Surrogate-model predictions

θ-Al2O3 in No. 12, Mg–Fe defect pair (Mg_Al–Fe_i)
functional: surrogate HSE06 hybrid DFT
association energy (positive = bound) for neutral defects: 4.7 eV

monoclinic HfO2 in P21/c, Lu on Hf's site next to a vacancy of Hf
functional: estimated HSE06 hybrid DFT
association energy (positive = bound) for (Lu_Hf–V_Hf) (q = 0) from Lu_Hf (q = -1) + V_Hf (q = +1): 0.6 eV

diamond cubic Si, Pd–Cr defect pair (Pd_Si–Cr_i)
functional: ML-HSE06 hybrid DFT
association energy (positive = bound) for (Pd_Si–Cr_i) (q = +1) from Pd_Si (q = 0) + Cr_i (q = +1): 0.86 eV

β-Si3N4, Zr–Na defect pair (Zr_Si–Na_i)
functional: ML-HSE06 hybrid DFT
remark: shallow levels aren't counted
transition level ε(-/3-) measured down from the CBM: 0.08 eV

rutile GeO2, Ga–Y defect pair (Ga_Ge–Y_Ge)
functional: ML-predicted HSE06 hybrid DFT
remark: shallow levels aren't counted
transition level ε(+/0) measured from the VBM: 0.17 eV

beta-Ga2O3 in No. 12, C–N defect pair (C_O–N_i)
functional: ML-estimated HSE06 hybrid DFT
association energy (positive = bound) for neutral defects: 1.67 eV

alpha-Ge, Si–Be defect pair (Si_Ge–Be_i)
functional: surrogate HSE06 hybrid DFT
remark: shallow levels aren't counted
transition level ε(2+/0) measured from the VBM: 0.24 eV

ZnO in P63mc, Ni migration by the interstitial mechanism, wurtzite, charge +1
functional: surrogate r2SCAN meta-GGA
migration barrier: 0.43 eV

rocksalt MgO, Br–Co defect pair (Br_O–Co_i)
functional: surrogate HSE06 hybrid DFT
association energy (positive = bound) for (Br_O–Co_i) (q = +1) from Br_O (q = +1) + Co_i (q = 0): 0.32 eV

4H-SiC, interstitial Fe (Fe_i) diffusion, charge state +1
functional: estimated r2SCAN meta-GGA
migration barrier: 2.4 eV

ordered Hf0.5Zr0.5O2 in No. 7, Ga–Fe defect pair (Ga_Hf–Fe_i), atomically ordered alloy
functional: ML-HSE06 hybrid DFT
remark: shallow levels aren't counted
transition level ε(+/0) measured from the VBM: 2.85 eV

rutile SnO2 in No. 136, As–F defect pair (As_O–F_O)
functional: estimated HSE06 hybrid DFT
association energy (positive = bound) for Fermi level at the conduction band minimum: 0.79 eV